Task: estimate the ML-r²SCAN+rVV10 result for a (20-21)-oriented K3NaW2O8 surface (space group P-3m1, No. 164).
Answer: surface energy 0.5 J/m2

Q: What does ML-r2SCAN give for La3Pt3Ga8 (space group C2/m, No. 12)?
A: The formation energy is -0.9 eV/atom.

Task: estimate the ML-r²SCAN+rVV10 with HSE06 band edges result for fluorite CaF2(111) covered by trigonal CaI2(0001).
Answer: valence offset (film less substrate) 2.8 eV

Task: estimate the ML-r²SCAN+rVV10 result for a (10-10)-oriented V3SiN2 surface (space group P63/mmc, No. 194).
Answer: surface energy 1.8 J/m2

Q: What does ML-HSE06 give for MgSO4·5H2O (space group P-1, No. 2)?
A: The estimated band gap is 7.3 eV.

Task: estimate the ML-r2SCAN result for NiSnSi2O7 (space group C2, No. 5).
Answer: shear modulus 77 GPa

Task: estimate the ML-r2SCAN result for CrF (space group I41/amd).
Answer: mean electron effective mass 0.8 m_e

Task: estimate the ML-r²SCAN+rVV10 result for I4/mmm In(001) on P63/mmc PtSn(10-11) (remark: this method failed a lab check).
Answer: work of separation 2.2 J/m²